Estimated by a model fitted to DFT

Calculations on P2₁2₁2 Pd₇Se₄ (110) on top of P6/mmm YGa₂ (101̄1) with surrogate r2SCAN+rVV10 yield an ideal work of separation (W_sep) of 2.55 J/m2.

With surrogate r2SCAN+rVV10, we obtain for Pm3̄n Mo₃Ge (100) on top of P4/mbm KAlF₄ (001) (remark: this method failed a lab check: work of separation) an ideal work of separation (W_sep) of 0.47 J/m2.

With surrogate r2SCAN+rVV10, we obtain for YOF (0001) with an Ir (111) overlayer (remark: this method failed a lab check: a work of adhesion's change between two substrates) a separation work of 0.52 J/m2.

Calculations on Pm3̄m HoRh (110) on top of R3̄c Ni₃C (011̄2) with surrogate r2SCAN+rVV10 yield an ideal work of separation (W_sep) of 3.58 J/m2.

With surrogate r2SCAN+rVV10, we obtain for Fm-3m Au(110) on I41/amd Mo2N(101) an ideal work of separation (W_sep) of 4.12 J/m2.

Calculations on Fm3̄m Al (111) on top of I4/mmm SrGa₄ (101) with surrogate r2SCAN+rVV10 yield an ideal work of separation (W_sep) of 1.5 J/m2.

Calculations on Pnma TiB (101) on top of I4/mcm Cr₅B₃ (101) with surrogate r2SCAN+rVV10 yield an ideal work of separation (W_sep) of 5.23 J/m2.

With surrogate r2SCAN+rVV10, we obtain for La-terminated La₂SiO₅ (010) with an Al₃Sc (111) overlayer (remark: this method failed a lab check: a work of adhesion's change between two substrates) a separation work of 1.36 J/m2.